Machine-learning estimates, not calculations

ML-r2SCAN+rVV10 gives Al3Sc (111)/Bi2O3 (010) (remark: this method failed a lab check: a work of adhesion's change between two substrates) a work of separation of 1.2 J/m^2.
ML-r2SCAN+rVV10 gives the ZrSi (010) (Cmcm)/SiTe2 (0001) (P-3m1) interface a work of separation of 1.18 J/m^2.
ML-r2SCAN+rVV10 predicts that the Ti3O (0001) (P-31c)/AlN (10-10) (P6_3mc) interface (remark: this method failed a lab check: work of separation) has a work of separation of 3.6 J/m^2.
ML-r2SCAN+rVV10 gives the Ti6O (10-10) (P-31c)/SrSn (010) (Cmcm) interface a work of separation of 1.92 J/m^2.
ML-r2SCAN+rVV10 gives the Ti5Si3 (0001) (P6_3/mcm)/RbSmO2 (0001) (R-3m) interface (remark: this method failed a lab check: work of separation) a work of separation of 0.81 J/m^2.
ML-r2SCAN+rVV10 predicts that Hf (0001)/Sr-terminated SrHfO3 (101) (remark: this method failed a lab check: a work of adhesion's change between two substrates) has a work of separation of 1.4 J/m^2.
ML-r2SCAN+rVV10 gives P4/mbm V3B2(100) on Pnma ZrPtGe(101) a work of separation of 4.16 J/m^2.
ML-r2SCAN+rVV10 gives Pm-3m TiTc(110) on C2/m Zn2V2O7(021) (remark: this method failed a lab check: work of separation) a work of separation of 2.68 J/m^2.
ML-r2SCAN+rVV10 gives the LaZn (110) (Pm-3m)/RuAl (100) (Pm-3m) interface a work of separation of 4.37 J/m^2.
ML-r2SCAN+rVV10 gives the Nb2Se (001) (C2/m)/TaB2 (10-12) (P6/mmm) interface a work of separation of 2.11 J/m^2.
ML-r2SCAN+rVV10 predicts that the Ti3SiC2 (0001) (P6_3/mmc)/BaPd (010) (Cmcm) interface has a work of separation of 1.95 J/m^2.
ML-r2SCAN+rVV10 predicts that the YMg (100) (Pm-3m)/LuRh2 (110) (Fd-3m) interface has a work of separation of 3.93 J/m^2.
ML-r2SCAN+rVV10 gives the Ta (100) (Im-3m)/CsCl (110) (Pm-3m) interface (remark: this method failed a lab check: work of separation) a work of separation of 0.54 J/m^2.
ML-r2SCAN+rVV10 predicts that the AgIn5Se8 (001) (P-42m)/AlInAs2 (001) (P-4m2) [zincblende (100)] interface has a work of separation of 0.86 J/m^2.
ML-r2SCAN+rVV10 gives CuAu (101)/La2O3 (0001) (remark: this method failed a lab check: a work of adhesion's change between two substrates) a work of separation of 0.82 J/m^2.
ML-r2SCAN+rVV10 gives Pm-3m BaNbO3(110) on P21/m Ta2Se3(10-1) a work of separation of 0.95 J/m^2.